Provenance: each value below was estimated by a machine-learned model emulating the named method, and none was calculated or measured. Some random noise has been added.

With exchange and correlation described by ML-estimated r2SCAN, the dopant segregation energy for Bi at a site normally held by Si at the IrSi/SiGe(001) interface (remark: an idealized interface) is -1.4 eV.
For the best-site segregation energy (interface minus semiconductor interior) of interstitial Zr in the interfacial region of Y2In/Si(111) (remark: an idealized interface), ML-estimated r2SCAN yields -2.6 eV.
Property: segregation energy; system: the Zn interstitial at the interface of Si(110) with an overlayer of Ag (remark: an idealized interface); ML-estimated r2SCAN value: -2.1 eV.
The ML-estimated r2SCAN value of the segregation energy (negative when the best interface site is more stable than a site inside the semiconductor) for C substituting for Si sitting between the W film and the Si(111) surface (remark: an idealized interface) is 0.0 eV.
In the ML-estimated r2SCAN description of P on the Si sublattice at the Sb/Si(110) interface (remark: an idealized interface), the segregation energy (final minus initial energy as the dopant leaves the semiconductor interior for the best interface site) is about -0.7 eV.
Within ML-estimated r2SCAN, the interface segregation energy (referenced to the dopant inside the semiconductor, negative if the best interface site attracts it) for the LaTe/SiGe(001) heterointerface hosting a single In atom replacing Si (remark: an idealized interface) comes to -0.91 eV.
